ML-HSE06 gives amorphous tantalum silicon oxide (Si/(Ta+Si) = 0.41) (remark: a learned potential made the glass) an estimated bandgap with tail states of 4.96 eV.